Surrogate-model predictions

We ran ML-r²SCAN+rVV10 on rhombohedral Bi₄Se₃(0001) on top of tetragonal Zr₂Si(211) and found that its work of separation is 2.08 J/m².
When Pm-3m ScAl3(100) on Pm-3m LaSn3(100) is calculated with ML-r²SCAN+rVV10, the work of separation is 1.96 J/m².
When P6/mmm LaCu2(0001) on Pm-3m CoGa(110) is calculated with ML-r²SCAN+rVV10, the work of separation is 2.75 J/m².
When α-SeO₂(100) on top of orthorhombic SrCaGe(001) is calculated with ML-r²SCAN+rVV10, the work of separation is 2.83 J/m².
We ran ML-r²SCAN+rVV10 on rhombohedral NaInSe₂(11-20) on top of orthorhombic Au₂O₃(110) and found that its work of separation is 2.11 J/m².
We ran ML-r²SCAN+rVV10 on monoclinic TaSb₂(20-1) on top of rhombohedral Ni₃Se₂(10-11) and found that its work of separation is 0.94 J/m².
When cubic Cs₂PbCl₆(110) on top of M-LiTa₃O₈(110) is calculated with ML-r²SCAN+rVV10, the work of separation is 0.28 J/m².
When trigonal CaZn₂P₂(10-11) on top of orthorhombic PdP₂O₆(210) is calculated with ML-r²SCAN+rVV10, the work of separation is 1.36 J/m².
We ran ML-r²SCAN+rVV10 on hcp Tl(0001) on top of hexagonal VB₂(10-12) and found that its work of separation is 1.97 J/m².
When Im-3m Ra(110) on I4/m Hf5Te4(100) is calculated with ML-r²SCAN+rVV10, the work of separation is 0.66 J/m².
We ran ML-r²SCAN+rVV10 on TiSi₂(001) (Cmcm) on top of α-Pt₂Si(101) and found that its work of separation is 2.89 J/m².
We ran ML-r²SCAN+rVV10 on hexagonal Ti(0001) on top of orthorhombic FeAl₃Si₂(001) and found that its work of separation is 3.99 J/m².